Machine-learning estimates, not calculations

With ML-predicted r2SCAN+rVV10, we obtain for Gd2BiO2(101) (I4/mmm)/Ni2Si(100) (Pnma) a work of interfacial separation of 1.93 J/m^2.
Calculations on TaB2(0001) (P6/mmm)/Na(111) (Im-3m) with ML-predicted r2SCAN+rVV10 yield a work of interfacial separation of 1.54 J/m^2.
Calculations on Nb2GaC(0001) (P6_3/mmc)/Ba3P2O8(01-15) (R-3m) with ML-predicted r2SCAN+rVV10 (remark: this method failed a lab check: work of separation) yield a work of interfacial separation of 1.32 J/m^2.
Calculations on Pm-3m CoGa(110) on I4/mmm Na2HgO2(110) with ML-predicted r2SCAN+rVV10 (remark: this method failed a lab check: work of separation) yield a work of interfacial separation of 0.93 J/m^2.
Calculations on TiRe(100) (Pm-3m)/Nb3B2(110) (P4/mbm) with ML-predicted r2SCAN+rVV10 yield a work of interfacial separation of 5.43 J/m^2.
Calculations on NiB(111) (Cmcm)/Ni2Si(001) (Pnma) with ML-predicted r2SCAN+rVV10 yield a work of interfacial separation of 3.46 J/m^2.
With ML-predicted r2SCAN+rVV10, we obtain for P42/nmc Nb4O5(101) on P-3m1 Sc2C(10-10) a work of interfacial separation of 2.56 J/m^2.
Calculations on CuAl2(110) (I4/mcm)/SrMg2N2(0001) (P-3m1) with ML-predicted r2SCAN+rVV10 (remark: this method failed a lab check: work of separation) yield a work of interfacial separation of 1.62 J/m^2.
Calculations on Mg(10-10) (P6_3/mmc)/KPrTe2(10-14) (R-3m) with ML-predicted r2SCAN+rVV10 (remark: this method failed a lab check: work of separation) yield a work of interfacial separation of 0.53 J/m^2.
Calculations on Fm-3m Ag(100) on P63/mmc Sr(10-11) with ML-predicted r2SCAN+rVV10 yield a work of interfacial separation of 1.53 J/m^2.
With ML-predicted r2SCAN+rVV10, we obtain for MoO2(100) (P4_2/mnm)/ScAlN2(010) (Pmc2_1) [wurtzite (10-10)] (remark: this method failed a lab check: work of separation) a work of interfacial separation of 2.51 J/m^2.
Calculations on Im-3m W(110) on Pm-3m ErMg(111) with ML-predicted r2SCAN+rVV10 yield a work of interfacial separation of 3.26 J/m^2.
With ML-predicted r2SCAN+rVV10, we obtain for Cu2O(110) (Pn-3m)/MgMoN2(10-12) (P6_3/mmc) a work of interfacial separation of 1.64 J/m^2.
Calculations on P6/mmm ThNi2(10-11) on P63/mmc TaS2(0001) with ML-predicted r2SCAN+rVV10 yield a work of interfacial separation of 2.15 J/m^2.
With ML-predicted r2SCAN+rVV10, we obtain for YZn(100) (Pm-3m)/SrZrO3(110) (Pm-3m) (remark: this method failed a lab check: work of separation) a work of interfacial separation of 2.12 J/m^2.
With ML-predicted r2SCAN+rVV10, we obtain for Sn(100) on MoO3(100) (molybdite structure) (remark: this method failed a lab check: a work of adhesion's change between two substrates) a work of separation (WoS) of 0.62 J/m^2.
Calculations on Cmcm InPO4(010) on Pmc21 InGaN2(010) [wurtzite (10-10)] with ML-predicted r2SCAN+rVV10 yield a work of interfacial separation of 2.65 J/m^2.
Calculations on P42/mnm MoO2(100) on Fm-3m SrO(100) with ML-predicted r2SCAN+rVV10 (remark: this method failed a lab check: work of separation) yield a work of interfacial separation of 0.92 J/m^2.
Calculations on Nb6C5(021) (C2/m)/Lu2Si2O7(110) (C2/m) with ML-predicted r2SCAN+rVV10 (remark: this method failed a lab check: work of separation) yield a work of interfacial separation of 1.42 J/m^2.
With ML-predicted r2SCAN+rVV10, we obtain for Yb(111) (Fm-3m)/CdTe(100) (F-43m) (remark: this method failed a lab check: work of separation) a work of interfacial separation of 1.15 J/m^2.
Calculations on MnAs(10-10) (P6_3/mmc)/MgB4(100) (Pnma) with ML-predicted r2SCAN+rVV10 (remark: this method failed a lab check: work of separation) yield a work of interfacial separation of 1.07 J/m^2.
With ML-predicted r2SCAN+rVV10, we obtain for P4/mbm YB4(001) on P63/mmc Hf(10-10) a work of interfacial separation of 5.42 J/m^2.
With ML-predicted r2SCAN+rVV10, we obtain for LaRh(010) (Cmcm)/NbTe2(10-1) (C2/m) a work of interfacial separation of 1.08 J/m^2.
Calculations on Nb3Si2(100) (P4/mbm)/Ti5Te4(110) (I4/m) with ML-predicted r2SCAN+rVV10 yield a work of interfacial separation of 1.8 J/m^2.
With ML-predicted r2SCAN+rVV10, we obtain for Pm-3m ZrIr3(111) on I4/mmm NbGa3(101) a work of interfacial separation of 4.18 J/m^2.
With ML-predicted r2SCAN+rVV10, we obtain for Pm-3n Mo3Ge(100) on P42/mnm MoO2(100) a work of interfacial separation of 2.78 J/m^2.
Calculations on NbN(100) (Fm-3m)/ScSi(010) (Cmcm) with ML-predicted r2SCAN+rVV10 yield a work of interfacial separation of 1.76 J/m^2.
With ML-predicted r2SCAN+rVV10, we obtain for LaRh2(100) (Fd-3m)/BaMoO4(112) (I4_1/a) (remark: this method failed a lab check: work of separation) a work of interfacial separation of 1.11 J/m^2.
With ML-predicted r2SCAN+rVV10, we obtain for Hf2S(0001) (P6_3/mmc)/TbHg(100) (Pm-3m) a work of interfacial separation of 3.23 J/m^2.
With ML-predicted r2SCAN+rVV10, we obtain for P-421c Pd4Se(110) on R-3m Bi2Te2S(0001) (remark: this method failed a lab check: work of separation) a work of interfacial separation of 1.55 J/m^2.
Calculations on V2AlC(0001) (P6_3/mmc)/SrWO4(101) (I4_1/a) with ML-predicted r2SCAN+rVV10 (remark: this method failed a lab check: work of separation) yield a work of interfacial separation of 1.12 J/m^2.
Calculations on Pm-3m NdZn(100) on C2/m Al2O3(100) with ML-predicted r2SCAN+rVV10 (remark: this method failed a lab check: work of separation) yield a work of interfacial separation of 0.92 J/m^2.